These calculated values have been blurred a little, so none is exact

With approximate DFT-HSE06, we obtain for the C–vacancy complex (C_Al–V_Al) in corundum (Al2O3) (remark: C_Al–v_Al(-3) may not be converged; C_Al–v_Al(-4) may not be converged) a (3-/4-) level relative to the valence band maximum of 7.05 eV.
Calculations on substitutional Li on the Mg site (Li_Mg) in MgO with approximate DFT-HSE06 yield a (0/-) level relative to the valence band maximum of 0.26 eV.
With approximate DFT-r2SCAN, we obtain for In hopping between interstitial positions in TiO2 in I4_1/amd (anatase, 3+ charge state) a migration barrier for 3D diffusion of 0.71 eV.
With approximate DFT-HSE06, we obtain for the Ca–Li complex (Ca_Ga–Li_Ga) in β-Ga2O3 an Eb (energy released on pairing) for Ca_Ga (q = -1) + Li_Ga (q = -2) -> (Ca_Ga-Li_Ga) (q = -3) of -0.97 eV.
With approximate DFT-HSE06, we obtain for the vacancy–H complex (V_As–H_i) in GaAs (remark: v_As–H_i can rearrange into a lower defect; v_As can rearrange into a lower defect) an Eb (energy released on pairing) for V_As (q = +1) + H_i (q = +1) -> (V_As-H_i) (q = +2) of 1.43 eV.
Calculations on the Zr–vacancy complex (Zr_La–V_La) in hexagonal La2O3 in P-3m1 with approximate DFT-HSE06 (remark: the host may rearrange around Zr_La–v_La(+1); the host may rearrange around v_La(0)) yield an Eb (energy released on pairing) for Zr_La (q = +1) + V_La (q = 0) -> (Zr_La-V_La) (q = +1) of 1.02 eV.
Calculations on the F–F complex (F_O–F_O) in wurtzite BeO with approximate DFT-HSE06 yield an Eb (energy released on pairing) for F_O (q = +1) + F_O (q = +1) -> (F_O-F_O) (q = +2) of -0.74 eV.
Calculations on the Ga–N complex (Ga_Ge–N_O) in rutile GeO2 in P4_2/mnm with approximate DFT-HSE06 (remark: Ga_Ge–N_O(+3) has rearranged away from the named sites; the host may rearrange around N_O(+4)) yield an Eb (energy released on pairing) for Ga_Ge (q = -1) + N_O (q = +4) -> (Ga_Ge-N_O) (q = +3) of 3.07 eV.